Ba3GaSb3 (Cmce), Sb on Ga's site | ML-DD-RSH-CAM (remark: further charges may be stable) | charge-state transition level (0/−) referenced to the VBM: 0.76 eV
BaSO4 (Pnma), Cl on O's site | ML-HSE06 hybrid DFT (remark: further charges may be stable) | charge-state transition level (0/−) referenced to the VBM: 3.68 eV
Cu1 K2 Se4 V1 (Fddd, #70), potassium vacancy | ML-DD-RSH-CAM (remark: further charges may be stable) | charge-state transition level (0/−) referenced to the VBM: 0.40 eV
Ag1 Al1 P2 S2 (P3, #143), sulfur on the phosphorus site | ML-DD-RSH-CAM (remark: further charges may be stable) | charge-state transition level (0/−) referenced to the VBM: 1.30 eV
Se1 Sr1 (Fm-3m, #225), nitrogen dopant on a selenium site | ML-HSE06 hybrid DFT (remark: further charges may be stable) | charge-state transition level (0/−) referenced to the VBM: 1.48 eV
Cu4 P10 Sn1 (R3m, #160), germanium dopant on a phosphorus site | ML-r2SCAN with HSE06 band edges (remark: further charges may be stable) | charge-state transition level (0/−) referenced to the VBM: 0.03 eV
C1 Se1 (R3m, #160), sulfur dopant on a selenium site | ML-r2SCAN+rVV10 with HSE06 band edges (remark: further charges may be stable) | charge-state transition level (0/−) referenced to the VBM: 2.17 eV
O3 Sc1 Sn1 (Pnma, #62), indium dopant on a tin site | ML-DD-RSH-CAM (remark: further charges may be stable) | charge-state transition level (0/−) referenced to the VBM: 1.43 eV
Ga2 Ge2 O8 Sr1 (P2_1/c, #14), magnesium dopant on a gallium site | ML-r2SCAN with HSE06 band edges (remark: further charges may be stable) | charge-state transition level (0/−) referenced to the VBM: 1.98 eV
CdZnSe2 (P-4m2), N on Se's site | ML-r2SCAN+rVV10 with HSE06 band edges (remark: further charges may be stable) | charge-state transition level (0/−) referenced to the VBM: 0.11 eV
Te2O3F2 (P-1), Mg on F's site | ML-DD-RSH-CAM (remark: further charges may be stable) | charge-state transition level (0/−) referenced to the VBM: 4.15 eV
Ag1 In2 Li1 Te4 (I-4, #82), silver vacancy | ML-HSE06 hybrid DFT (remark: further charges may be stable) | charge-state transition level (0/−) referenced to the VBM: 0.07 eV
ordered Sc0.125Al0.875N (Cm, #8), boron dopant on a nitrogen site | ML-r2SCAN with HSE06 band edges (remark: further charges may be stable) | charge-state transition level (0/−) referenced to the VBM: 2.95 eV
Ca1 Cu2 Ge1 S4 (P3_221, #154), nitrogen dopant on a sulfur site | ML-DD-RSH-CAM (remark: further charges may be stable) | charge-state transition level (0/−) referenced to the VBM: 1.23 eV
BaCdSi2P4 (I-4), P vacancy | ML-r2SCAN with HSE06 band edges (remark: further charges may be stable) | charge-state transition level (0/−) referenced to the VBM: 1.01 eV
Y2SiPt3O11 (I-42m), Pt vacancy | ML-r2SCAN with HSE06 band edges (remark: further charges may be stable) | charge-state transition level (0/−) referenced to the VBM: 0.91 eV
Ca12 O32 Rh1 V7 (P1, #1), vanadium vacancy | ML-HSE06 hybrid DFT (remark: further charges may be stable) | charge-state transition level (0/−) referenced to the VBM: 1.52 eV
Hf1 Ir1 Mn1 O8 Zr1 (P1, #1), zirconium on the hafnium site | ML-r2SCAN with HSE06 band edges (remark: further charges may be stable) | charge-state transition level (0/−) referenced to the VBM: 1.79 eV
Ga1 O4 Ta1 (P2/c, #13), magnesium dopant on a gallium site | ML-DD-RSH-CAM (remark: further charges may be stable) | charge-state transition level (0/−) referenced to the VBM: 1.67 eV
Ca2 Sn1 (Pnma, #62), calcium vacancy | ML-HSE06 hybrid DFT (remark: further charges may be stable) | charge-state transition level (0/−) referenced to the VBM: 0.00 eV
Mg1 Nb2 O6 (P2_1/c, #14), lithium dopant on a magnesium site | ML-r2SCAN with HSE06 band edges (remark: further charges may be stable) | charge-state transition level (0/−) referenced to the VBM: 1.02 eV
Ge4SeS3 (P-1), In on S's site | ML-HSE06 hybrid DFT (remark: further charges may be stable) | charge-state transition level (0/−) referenced to the VBM: 0.78 eV
Al2 Cu1 Li1 Te4 (I-42m, #121), lithium vacancy | ML-HSE06 hybrid DFT (remark: further charges may be stable) | charge-state transition level (0/−) referenced to the VBM: 0.12 eV
Ge1 O4 Sr2 (P2_1/c, #14), nitrogen dopant on an oxygen site | ML-HSE06 hybrid DFT (remark: further charges may be stable) | charge-state transition level (0/−) referenced to the VBM: 2.81 eV
Cl6 Pt1 Rb2 (Fm-3m, #225), scandium dopant on a platinum site | ML-HSE06 hybrid DFT (remark: further charges may be stable) | charge-state transition level (0/−) referenced to the VBM: 0.82 eV
Li14 O14 Pb3 Rb2 (Immm, #71), thallium dopant on a lead site | ML-HSE06 hybrid DFT (remark: further charges may be stable) | charge-state transition level (0/−) referenced to the VBM: 1.03 eV
Al1 Ni1 O2 (R-3m, #166), nickel on the aluminum site | ML-DD-RSH-CAM (remark: further charges may be stable) | charge-state transition level (0/−) referenced to the VBM: 0.82 eV
HfZr3O8 (I-42m), Mn on Zr's site | ML-DD-RSH-CAM (remark: further charges may be stable) | charge-state transition level (0/−) referenced to the VBM: 2.31 eV
antifluorite Na2O, calcium dopant on a sodium site | ML-r2SCAN with HSE06 band edges (remark: further charges may be stable) | charge-state transition level (0/−) referenced to the VBM: 3.95 eV
double perovskite Ba2InNbO6, copper dopant on a niobium site | ML-r2SCAN with HSE06 band edges (remark: further charges may be stable) | charge-state transition level (0/−) referenced to the VBM: 1.30 eV
Hg1 S1 (P3_221, #154), lithium dopant on a mercury site | ML-DD-RSH-CAM (remark: further charges may be stable) | charge-state transition level (0/−) referenced to the VBM: 0.67 eV
S1 Sn1 (Pnma, #62), nitrogen dopant on a sulfur site | ML-HSE06 hybrid DFT (remark: further charges may be stable) | charge-state transition level (0/−) referenced to the VBM: 0.03 eV